Surrogate-model predictions

La(111)/YB₆(111) stack
functional: ML-predicted r2SCAN+rVV10
remark: this method has passed no lab check, and failed one on pairs that react
work of separation: 2.06 J/m²

Bi₂Ru₂O₇(100)/MgSiN₂(010) interface
functional: ML-predicted r2SCAN+rVV10
remark: this method failed a lab check: work of separation
work of separation: 2.26 J/m²